Surrogate-model predictions

ML-predicted HSE06 run on 2H-WS₂ (P6₃/mmc), Y_W-V_W complex finished: pairing energy for p-type limit, EF = Ev (isolated defects minus complex) = 2.09 eV
surrogate r2SCAN run on zinc-blende GaAs (F-43m), interstitial O diffusion, q=0 finished: migration barrier = 1.92 eV
ML-HSE06 run on zinc-blende ZnSe (F-43m), Cl_Se-W_Zn complex (remark: shallow levels aren't counted) finished: trap level Et − Ev (2+/3+) = 0.54 eV
ML-estimated HSE06 run on monoclinic ZrO₂ (P2₁/c), P_Zr-Sc_Zr complex finished: pairing energy for P_Zr[+] + Sc_Zr[0] → (P_Zr–Sc_Zr)[+] (isolated defects minus complex) = 0.53 eV
ML-HSE06 run on Cu2O (Pn-3m), Cl on O's site next to interstitial Cl (remark: shallow levels aren't counted) finished: trap depth Ec − Et (+/2+) = 1.86 eV
ML-HSE06 run on wurtzite GaN, S_N-V_N complex (remark: shallow levels aren't counted) finished: trap level Et − Ev (0/+) = 2.57 eV
surrogate HSE06 run on 4H-SiC, Hᵢ-Liᵢ complex finished: pairing energy for Hᵢ[-] + Liᵢ[+] → (Hᵢ–Liᵢ)[0] (isolated defects minus complex) = 1.2 eV
estimated HSE06 run on alpha-quartz SiO2 (P3221), Ga on Si's site next to interstitial Be finished: pairing energy for EF = Ev + Eg/2 (isolated defects minus complex) = 3.01 eV
surrogate HSE06 run on β-Si₃N₄, V_N-V_N complex finished: pairing energy for p-type limit, EF = Ev (isolated defects minus complex) = -2.07 eV
ML-predicted HSE06 run on monoclinic Ga₂O₃, La_Ga-Niᵢ complex (remark: shallow levels aren't counted) finished: trap depth Ec − Et (0/+) = 0.95 eV
ML-estimated HSE06 run on zinc-blende GaP (F-43m), In_Ga-Gaᵢ complex (remark: shallow levels aren't counted) finished: trap level Et − Ev (+/3+) = 0.6 eV
surrogate HSE06 run on sapphire (Al₂O₃), Sn_Al-Zn_Al complex (remark: shallow levels aren't counted) finished: trap level Et − Ev (+/2+) = 0.15 eV
ML-predicted HSE06 run on cubic InP (F-43m), Ga_P-Mg_In complex (remark: shallow levels aren't counted) finished: trap level Et − Ev (2-/-) = 1.29 eV
surrogate HSE06 run on wurtzite AlN (P6₃mc), B_Al-Sn_Al complex finished: pairing energy for n-type limit, EF = Ec (isolated defects minus complex) = 0.72 eV
surrogate HSE06 run on bixbyite In₂O₃ (Ia-3), Be_In-Mn_In complex finished: pairing energy for Be_In[0] + Mn_In[+] → (Be_In–Mn_In)[+] (isolated defects minus complex) = 0.58 eV
ML-predicted HSE06 run on cubic Y₂O₃, Na_Y-Oᵢ complex finished: pairing energy for Na_Y[0] + Oᵢ[+] → (Na_Y–Oᵢ)[+] (isolated defects minus complex) = 1.33 eV